Surrogate-model predictions

{"formula": "wurtzite AlN", "case": "nearest-neighbour configuration of the Na_i defect and one Cl atom in an interstitial position", "xc": "ML-estimated HSE06", "remark": "shallow levels aren't counted", "transition level above valence band (+2/+1) [eV]": 2.6}
{"formula": "WSe2", "case": "Nb_int [+3], bulk 2H", "xc": "ML-predicted r2SCAN", "activation energy for migration [eV]": 1.62}
{"formula": "HfSiO4", "sg": "I41/amd", "case": "As_O-N_O pair", "xc": "estimated HSE06", "remark": "shallow levels aren't counted", "transition level above valence band (+1/0) [eV]": 2.98}
{"formula": "Hf0.5Zr0.5O2 in hafnia's polar orthorhombic form, with Hf and Zr in alternate (001) planes", "case": "1NN complex of Ti substituting for Hf with one Mg atom in place of a host Zr atom", "xc": "ML-predicted HSE06", "remark": "shallow levels aren't counted", "ε(+1/0) above the valence band maximum [eV]": 0.74}
{"formula": "monoclinic HfO2", "sg": "P21/c", "case": "single Lu atom replacing Hf and a single Be interstitial side by side", "xc": "surrogate HSE06", "complex binding energy for total charge +1 [eV]": 0.67}
{"formula": "hexagonal La2O3", "case": "1NN complex of one Zr atom in place of a host La atom with a single Na atom replacing La", "xc": "ML-HSE06", "remark": "shallow levels aren't counted", "-1/-2 ionization level above the VBM [eV]": 4.96}
{"formula": "GaAs", "sg": "F-43m", "case": "Cl_As–V_As complex carrying total charge +1, zinc-blende", "xc": "ML-estimated r2SCAN", "activation energy for migration [eV]": 2.56}
{"formula": "α-quartz SiO2", "case": "one Na atom in place of a host Si atom adjacent to substitutional B on the Si site", "xc": "estimated HSE06", "remark": "shallow levels aren't counted", "-2/-3 ionization level above the VBM [eV]": 4.36}
{"formula": "c-Si", "case": "interstitial H next to interstitial Na", "xc": "ML-predicted HSE06", "binding energy with the Fermi level at the conduction band's bottom [eV]": 1}
{"formula": "α-Al2O3", "case": "diffusing N interstitials in charge state +1", "xc": "surrogate r2SCAN", "migration energy [eV]": 2.57}
{"formula": "bulk 2H-WS2", "case": "complex of Na on the W site and a H_i interstitial", "xc": "ML-HSE06", "stabilization energy of the pair in Na_W(-2) + H_i(+1) → Na_W–H_i(-1) [eV]": 1.87}
{"formula": "β-Ga2O3", "sg": "C2/m", "case": "C on the Ga sublattice next to C at an interstitial site", "xc": "ML-predicted HSE06", "binding energy of the neutral pair [eV]": 2.58}
{"formula": "LiTaO3", "sg": "R3c", "case": "Sb migration by the interstitial mechanism, rhombohedral, charge +3", "xc": "estimated r2SCAN", "migration energy [eV]": 1.79}
{"formula": "β-Si3N4", "sg": "P63/m", "case": "single Be atom replacing Si paired with a single B atom replacing Si at nearest-neighbour distance", "xc": "estimated HSE06", "remark": "shallow levels aren't counted", "ε(-2/-3) above the valence band maximum [eV]": 2.62}
{"formula": "BN", "sg": "P63/mmc", "case": "mobile interstitial Cu in the -1 charge state, hexagonal", "xc": "ML-predicted r2SCAN", "diffusion barrier [eV]": 0.15}
{"formula": "crystalline InGaZnO4, with Ga and Zn ordered in rows", "case": "Y_int(+3)", "xc": "surrogate r2SCAN", "migration energy [eV]": 1.54}